Li2GaGeC6 (space group P-6m2), (11-22) surface by ML-r2SCAN → workfunction 3.7 eV
Y6Cu2In (space group Immm), (001) surface by ML-r2SCAN → workfunction 3.1 eV